- RbGa3Te4 (space group Pbam), at 300 K: ML-r2SCAN+rVV10 isotopically pure lattice thermal conductivity 0.88 W/(m K)
- triclinic hafnium germanate (HfGeO4) (space group P1): ML-r2SCAN meta-GGA mean lattice thermal conductivity with one isotope of each element at 300 K by the Boltzmann equation in r2SCAN 6.7 W/(m K)
- BaErCuSe3 (space group Cmcm), at 300 K: ML-r2SCAN+rVV10 isotopically pure lattice thermal conductivity 2.32 W/(m K)
- monoclinic CuMgO8Se2 (space group P2_1/c), at 300 K: ML-r2SCAN meta-GGA isotopically pure lattice thermal conductivity 4.2 W/(m K)
- orthorhombic francium cadmium chromium fluoride FrCdCrF6 (space group Pnma), at 300 K: ML-r2SCAN meta-GGA isotopically pure lattice thermal conductivity 1.02 W/(m K)
- monoclinic calcium yttrium uranium phosphide Ca3Y2UP6 (space group C2/m), at 300 K: ML-r2SCAN+rVV10 isotopically pure lattice thermal conductivity 9.9 W/(m K)
- triclinic Al3Fr3OSSe4 (space group P-1): ML-r2SCAN meta-GGA mean lattice thermal conductivity with one isotope of each element at 300 K by the Boltzmann equation in r2SCAN 0.43 W/(m K)
- monoclinic Ge3Na8P6Sb2Zn2 (space group C2), at 300 K: ML-r2SCAN meta-GGA isotopically pure lattice thermal conductivity 0.94 W/(m K)
- tetragonal BCuSe2 (space group I-42d), at 300 K: ML-r2SCAN meta-GGA isotopically pure lattice thermal conductivity 7.6 W/(m K)
- Sr2MgCd4Co3O13 (space group P-1): ML-r2SCAN meta-GGA mean lattice thermal conductivity with one isotope of each element at 300 K by the Boltzmann equation in r2SCAN 2.54 W/(m K)
- trigonal scandium tin oxide Sc2SnO5 (space group P3_221): ML-r2SCAN meta-GGA mean lattice thermal conductivity with one isotope of each element at 300 K by the Boltzmann equation in r2SCAN 5.6 W/(m K)
- tetragonal CuPSe3 (space group I4_1/acd), at 300 K: ML-r2SCAN meta-GGA isotopically pure lattice thermal conductivity 0.98 W/(m K)
- cubic bismuth platinum oxide Bi4Pt3O12 (space group I-43d): ML-r2SCAN meta-GGA mean lattice thermal conductivity with one isotope of each element at 300 K by the Boltzmann equation in r2SCAN 4.1 W/(m K)
- rhombohedral lithium scandium zirconium selenide Li3Sc3ZrSe8 (space group R-3m), at 300 K: ML-r2SCAN+rVV10 isotopically pure lattice thermal conductivity 2.18 W/(m K)
- tetragonal As4CdMgSi2 (space group I-4), at 300 K: ML-r2SCAN meta-GGA isotopically pure lattice thermal conductivity 10.2 W/(m K)
- Ca3PaPHF6 (space group Cmcm): ML-r2SCAN meta-GGA mean lattice thermal conductivity with one isotope of each element at 300 K by the Boltzmann equation in r2SCAN 3.3 W/(m K)